Estimated by a model fitted to DFT

Formula  Space group  System  Functional  Migration barrier [eV]
fluorite-type CaF2  -  cobalt hopping between interstitial positions, 3+ charge state  ML-HSE06 hybrid DFT  2.35
polar orthorhombic HfO2  -  cobalt hopping between interstitial positions, 2+ charge state  ML-predicted r2SCAN meta-GGA  2.71
TiO2  P42/mnm  Ge migration by the interstitial mechanism, rutile, charge +2  ML-predicted r2SCAN meta-GGA  1.11
WS2  P63/mmc  Sn migration by the interstitial mechanism, bulk 2H, charge 0  surrogate HSE06 hybrid DFT  1.29
fcc Pt  -  V_Pt-mediated Zr_Pt diffusion  ML-r2SCAN meta-GGA  1.53
tetragonal ZrO2  -  V_O-mediated N_O diffusion, 1+ charge state  surrogate HSE06 hybrid DFT  1.15
zircon-type HfSiO4  -  palladium hopping between interstitial positions, 4+ charge state  ML-predicted r2SCAN meta-GGA  1.08
α-quartz GeO2  -  tungsten hopping between interstitial positions, 6+ charge state  ML-estimated r2SCAN meta-GGA  1.54
wurtzite GaN  -  tellurium hopping between interstitial positions, 2+ charge state  ML-estimated r2SCAN meta-GGA  1.2
zinc-blende CdTe  -  V_Te-mediated S_Te diffusion, 1+ charge state  ML-HSE06 hybrid DFT  1.46
rhombohedral LiTaO3  -  V_O-mediated As_O diffusion, 1+ charge state  ML-predicted r2SCAN meta-GGA  2.47
bulk 2H-WSe2  -  chromium hopping between interstitial positions, 1+ charge state  ML-r2SCAN meta-GGA  0.87
AlN  P63mc  Ge migration by the interstitial mechanism, wurtzite, charge +2  ML-predicted r2SCAN meta-GGA  1.24
zinc-blende ZnSe  -  molybdenum hopping between interstitial positions, 1+ charge state  surrogate HSE06 hybrid DFT  0.73
tetragonal SnO  -  strontium hopping between interstitial positions, 2+ charge state  estimated HSE06 hybrid DFT  0.81
cuprite Cu2O  -  bromine hopping between interstitial positions, 3+ charge state  surrogate r2SCAN meta-GGA  0.8
zinc-blende GaAs  -  V_As-mediated Cl_As diffusion, 3+ charge state  ML-predicted r2SCAN meta-GGA  2.33
β-Si3N4  -  V_N-mediated C_N diffusion, 2+ charge state  ML-estimated HSE06 hybrid DFT  4.08
α-quartz SiO2  -  V_O-mediated Br_O diffusion, 1+ charge state  ML-predicted r2SCAN meta-GGA  4.7
corundum Al2O3  -  nitrogen hopping between interstitial positions, 1- charge state  ML-predicted r2SCAN meta-GGA  1.77
SiC  P63mc  Cu migration by the interstitial mechanism, 4H, charge 0  ML-HSE06 hybrid DFT  1.16
C54 TiSi2  -  V_Si-mediated Y_Si diffusion  ML-predicted r2SCAN meta-GGA  1.9
zinc-blende GaSb  -  V_Ga-mediated Ti_Ga diffusion, 2- charge state  ML-estimated r2SCAN meta-GGA  1.75
La2O3  P-3m1  Br migration by the interstitial mechanism, hexagonal, charge -1  estimated HSE06 hybrid DFT  0.92